# Machine-learning estimates for real and hypothetical materials

[ML-HSE06 with spin-orbit coupling where it matters, averaged at 300 K, over all directions] In3 O8 Si1 Tl3 [Cc], carriers: holes: average hole effective mass (HSE06) = 1.80 m_0
[ML-r2SCAN] Nd2 O6 Se1 [P212121]: m_h* = 9.8 m_0
[ML-r²SCAN+rVV10] Mn1 O7 Sb4 [C2/m]: m_h* = 5.9 m_0
[ML-r2SCAN] F6 K1 Sn1 Tl1 [P-31c]: m_h* = 1.88 m_0
[ML-r²SCAN+rVV10] Mg2 Sn1 Te4 [P4/nbm]: m_h* = 0.80 m_0
[ML-r²SCAN+rVV10] Sc1 Se2 Tl1 [Amm2]: m_h* = 0.36 m_0
[ML-r2SCAN] Fr2GaAsH8 [Cmcm]: m_h* = 2.12 m_0
[ML-r2SCAN] F4 Se1 Y2 [P42/mnm]: m_h* = 1.17 m_0
[ML-r2SCAN] O8 Te2 Zr1 [Amm2]: m_h* = 2.46 m_0
[ML-r²SCAN+rVV10] I1 P1 Ra2 [R-3m]: m_h* = 5.3 m_0
[ML-r²SCAN+rVV10] Ag6 Br8 Ca1 [Fm-3m]: m_h* = 0.93 m_0
[ML-r²SCAN+rVV10] C24H32Y2O22 [P-1]: m_h* = 10.7 m_0